Estimated by a model fitted to DFT

ML-r2SCAN+rVV10 gives a film of LiC (112) on La$_{2}$O$_{2}$S (01-11) a work of separation of 0.8 J/m2.

ML-r2SCAN+rVV10 gives a film of FeSe$_{2}$ (010) on Rh$_{2}$S$_{3}$ (010) a work of separation of 1.7 J/m2.